Estimates, from a fitted model

Columns: ML-estimated electron work function [eV]; ML-estimated ΔH_f [eV/atom]; ML-estimated volume per atom [Å³]; ML-estimated bulk modulus [GPa]
Ba1.96GaAg0.04SbS5 = 4.59, -1.44, 27, 38.8
Sc0.5Dy0.5 (P63/mmc) = 3.30, -0.09, 28, 46.9
PbBi1.1Sb0.9Te4 = 5.07, -0.22, 33, 39.4
Si4Y5 = 3.36, -0.85, 23, 81
Ge0.62Si0.38 (Im-3m) = 4.65, 0.03, 21, 82
Ga2Nb (No. 181) = 4.44, -0.32, 16.3, 133
SrSi4 = 3.90, -0.24, 21, 70
TlBi0.2Sb0.8Te2 = 4.77, -0.23, 33, 34.8
La0.4Sr2.6Mn2O7 = 4.44, -2.73, 12.4, 134
ScB6 (scandium hexaboride) = 5.21, -0.41, 9.2, 174
Mn0.0172Co0.8428Te = 5.00, -0.19, 19.3, 64
P0.99La0.01 = 4.38, -0.04, 21, 25.5
O3S4 = 5.32, -0.72, 20, 8.7
SnH6Br3NO (No. 7) = 4.80, -0.69, 16.2, 12.9
ScSe4P (C2/m) = 5.27, -0.86, 25, 27.7
Ru0.8Ir0.2O2 = 5.94, -1.04, 10.5, 283
Ba3.8Nd0.2Si23 = 3.73, -0.21, 20, 80
Cs0.96Rb0.04Te1.95 = 3.85, -0.70, 44, 14.0
Nb8Te7 = 4.13, -0.45, 22, 80
Os25Mg21 = 3.14, 0.03, 16.4, 165
LaCsSe2 = 3.75, -2.03, 36, 33.6
Rb2GeI6 = 5.18, -0.92, 41, 12.1
Na12Ge7Te3Se14 = 4.62, -0.85, 26, 25.1
Mn(CeTe2)2 = 4.09, -1.38, 32, 43.9
BiP = 4.44, -0.02, 26, 43.8
Ga12Zr = 4.32, -0.20, 17.8, 70
LaB12 (lanthanum dodecaboride) = 3.32, -0.33, 8.5, 214
ZrS0.53Se1.47 = 5.29, -1.58, 24, 36.6
FeKP = 2.45, -0.52, 22, 34.5
CsOs2Pt2 = 2.35, 0.03, 22, 87
KSnCl3 (potassium trichlorostannate) (No. 221) = 4.79, -1.55, 32, 20.0
NH6SnBC2Cl2 = 4.93, -0.46, 13.7, 11.5